Estimated by a model fitted to DFT

Within estimated r²SCAN+rVV10, a hexagonal NbSi2 (10-11)/α-GaF3 (01-12) stack (remark: this method failed a lab check: work of separation) is found to have a work of separation W_sep of 0.97 J/m².

Within estimated r²SCAN+rVV10, Im-3m Nb(100) on P6/mmm SrPd5(0001) is found to have a work of separation W_sep of 4.68 J/m².

Within estimated r²SCAN+rVV10, a Zn (0001) coating on GeO2 (110) (rutile type) (remark: this method failed a lab check: a work of adhesion's change between two substrates) is found to have a work of separation W_sep of 0.83 J/m².

Fm-3m LaSe(100) on P4/nmm LaCuOS(102) was studied in estimated r²SCAN+rVV10 (remark: this method failed a lab check: work of separation), where its work of separation W_sep equals 0.83 J/m².

Within estimated r²SCAN+rVV10, a face-centered cubic Th (100)/cubic YH2 (111) stack is found to have a work of separation W_sep of 1.56 J/m².

Within estimated r²SCAN+rVV10, P63/mcm Sc5Si3(10-10) on I4/mcm Mo5Ge3(110) is found to have a work of separation W_sep of 3.26 J/m².

Within estimated r²SCAN+rVV10, an orthorhombic MoGe2 (100)/tetragonal InBi (001) stack is found to have a work of separation W_sep of 1.2 J/m².

a cubic Mo3Si (100)/cubic RhSi (111) stack was studied in estimated r²SCAN+rVV10, where its work of separation W_sep equals 4.44 J/m².